Estimated by a model fitted to DFT

We ran ML-HSE06 on the Ga<sub>O</sub>–Ta<sub>Al</sub> center in sapphire (aluminium oxide) and found that its binding energy (positive if they attract) (Ga_O(-1) + Ta_Al(0) → Ga_O–Ta_Al(-1)) is 2.33 eV. When Ga on Zr's site next to La on Hf's site in HfZrO4 (Pc) (an ordered alloy) is calculated with ML-estimated HSE06, the binding energy (positive if they attract) (Ga_Zr(0) + La_Hf(+1) → Ga_Zr–La_Hf(+1)) is 1.2 eV. We ran ML-predicted HSE06 on interstitial Cu next to interstitial vanadium (V, which isn't a vacancy) in diamond-cubic Ge (Fd-3m) and found that its binding energy (positive if they attract) (Cu_i(+1) + vanadium_i(0) + e⁻ → Cu_i–vanadium_i(0)) is 0.59 eV. We ran surrogate HSE06 on the Li<sub>i</sub>–Ni<sub>i</sub> center in cubic dicopper oxide (Cu<sub>2</sub>O) (Pn-3m) and found that its binding energy (positive if they attract) (between neutral defects) is 0.18 eV. We ran ML-HSE06 on a defect pair of silver at the carbon position and vanadium at the silicon position in 4H-carborundum and found that its binding energy (positive if they attract) (Fermi level at the conduction band's bottom) is 0.14 eV. When Be on In's site next to Sc on In's site in bixbyite In2O3 (Ia-3) is calculated with ML-HSE06, the binding energy (positive if they attract) (Be_In(+1) + Sc_In(+1) → Be_In–Sc_In(+2)) is 0.41 eV. When a defect pair of lithium at an interstitial site and vanadium at an interstitial site in α-quartz silicon dioxide is calculated with ML-predicted HSE06, the binding energy (positive if they attract) (Li_i(-1) + vanadium_i(0) → Li_i–vanadium_i(-1)) is 1.15 eV. When the Li<sub>Ga</sub>–Sc<sub>Ga</sub> center in β-gallia (C2/m) is calculated with ML-HSE06, the binding energy (positive if they attract) (Fermi level at mid-gap) is 0.12 eV. When the Zn<sub>Ga</sub>–O<sub>i</sub> center in monoclinic indium gallium zinc oxide (InGaZnO<sub>4</sub>) (P2/m) (compositionally ordered alloy) is calculated with ML-estimated HSE06, the binding energy (positive if they attract) (Fermi level at the conduction band's bottom) is -0.33 eV. When the Mg<sub>Ga</sub>–P<sub>As</sub> center in cubic gallium(III) arsenide is calculated with estimated HSE06, the binding energy (positive if they attract) (Fermi level at mid-gap) is 0.19 eV. When Al on Zn's site next to P on Zn's site in wurtzite ZnO (P63mc) is calculated with surrogate HSE06, the binding energy (positive if they attract) (Al_Zn(+1) + P_Zn(+1) → Al_Zn–P_Zn(+2)) is -0.45 eV. We ran surrogate HSE06 on C on O's site next to Cl on N's site in Si2N2O (Cmc21) and found that its binding energy (positive if they attract) (Fermi level at the valence band's top) is -0.42 eV. We ran ML-predicted HSE06 on the Si<sub>Ga</sub>–Y<sub>Ga</sub> center in wurtzite gallium(III) nitride (P6<sub>3</sub>mc) and found that its binding energy (positive if they attract) (Fermi level at the conduction band's bottom) is 0.14 eV. We ran estimated HSE06 on Sr on Mg's site next to a vacancy of Mg in MgO (Fm-3m) and found that its binding energy (positive if they attract) (Sr_Mg(0) + v_Mg(+1) → Sr_Mg–v_Mg(+1)) is 1.33 eV. We ran surrogate HSE06 on the F<sub>As</sub>–O<sub>i</sub> center in B3 aluminium arsenide and found that its binding energy (positive if they attract) (F_As(+2) + O_i(0) → F_As–O_i(+2)) is 0.81 eV. When the V<sub>P</sub>–Be<sub>i</sub> center in cubic gallium(III) phosphide is calculated with ML-HSE06, the binding energy (positive if they attract) (v_P(-1) + Be_i(0) → v_P–Be_i(-1)) is 2.04 eV.